Wherever a method is named below, the value is a machine-learned estimate of what it would give, not a calculation or measurement. Some random noise has been added.

Property: relaxed adhesion energy (work per area to split the interface, minimized over which surface keeps the impurity); system: the Sn(100)/ZnWO4(010) (wolframite structure) interface with Cr at a dose of 4.4e14 cm^-2 (remark: not checked against measurements); ML-r2SCAN value: 0.5 J/m².
Our ML-r2SCAN+rVV10 estimate of the work of separation (relaxed, with the impurity staying on whichever surface gives the lower energy) for calcite-type MgCO3(10-14) coated with Cu(001), with 1.2e15 B atoms per square centimetre at the boundary (remark: this method failed a lab check: a work of adhesion's change between two substrates) is about 0.5 J/m².
Applied to HfO2(001) (baddeleyite structure) covered first with Cr at 3.2 atoms per nm² and then with Ta(110) (remark: not checked against measurements), ML-r2SCAN gives the relaxed work of separation as 1.9 J/m2.
Note on Mg(0001)/anti-rutile-type Ti2N(111) with C at a coverage of 1.21 ML between film and substrate (remark: not checked against measurements): relaxed adhesion energy (work per area to split the interface, minimized over which surface keeps the impurity) with ML-r2SCAN is 2.10 J/m2.
At the ML-r2SCAN+rVV10 level, the relaxed work of separation (cost per unit area of detaching the film, with the impurity on the more favourable face) for the Co(0001)/rock salt-type LiF(001) junction incorporating 7.9e14 Cr atoms per square centimetre (remark: this method failed a lab check: a work of adhesion's change between two substrates) is about 0.8 J/m2.
With ML-r2SCAN+rVV10, the work of separation after relaxation for the TiN(001)/bixbyite-type Y2O3(110) interface with Zr at 7.6 atoms per nm² (remark: this method failed a lab check: a work of adhesion's change between two substrates) is 1.72 J/m2.
Question: For NiAl(110) on Si-ended FeSi-type CoSi(111) with a sheet density of 6.8e14 H atoms per cm² trapped beneath the film (remark: this method has passed no lab check, and failed one on pairs that react), what is the relaxed separation work in ML-r2SCAN+rVV10? Answer: 2.3 J/m².
Note that the ML-r2SCAN relaxed work of separation (cost per unit area of detaching the film, with the impurity on the more favourable face) for the interface between W(110) and Si-ended FeSi-type CoSi(111) containing 0.57 ML of S (remark: not checked against measurements) is 1.48 J/m².
System: a film of Al(111) on Si3N4(10-10) (β-silicon nitride structure) with 0.36 ML of Mn at the interface (remark: this method failed its lab check); functional: ML-r2SCAN+rVV10; relaxed work of separation (cost per unit area of detaching the film, with the impurity on the more favourable face): 3.06 J/m².
Modelling a film of Sn(100) on tetragonal zirconia-type ZrO2(001) with 3.5 atoms of F per square nanometre at the interface (remark: this method failed a lab check: a work of adhesion's change between two substrates) with ML-r2SCAN+rVV10, one finds that the work of separation after relaxation is about 1.3 J/m2.
ML-r2SCAN+rVV10 predicts the relaxed separation energy per unit area for Sn(100) in contact with V-ended V2AlC(0001) (211 MAX structure) across an interface containing 6.1 atoms/nm² of O (remark: this method has passed no lab check, and failed one on pairs that react) to be 1.3 J/m2.
Evaluating the relaxed interfacial work of separation for Ni(111) on HfSiO4(100) (zircon structure) with 1/4 ML of Al where the two meet (remark: not checked against measurements) with ML-r2SCAN gives 0.97 J/m2.
For W(110) on Si-ended Ti3SiC2(0001) (312 MAX structure) with Cr impurities at 1.2e15 cm⁻² where the two meet (remark: not checked against measurements), the relaxed work of adhesion expected from ML-r2SCAN is about 4.7 J/m².
With the ML-r2SCAN+rVV10 functional, the relaxed separation work (lower of the values for leaving the impurity on the film or on the substrate) for Ir(001) bonded to zircon-type ZrSiO4(100) with an amount of C equivalent to 0.81 ML in between (remark: this method failed a lab check: a work of adhesion's change between two substrates) works out to about 0.60 J/m².
When the Ag(111)/VSi2(11-21) (C40 structure) interface after the addition of 0.14 ML of H (remark: this method has passed no lab check, and failed one on pairs that react) is treated with ML-r2SCAN+rVV10, the work of separation is 1.9 J/m2.
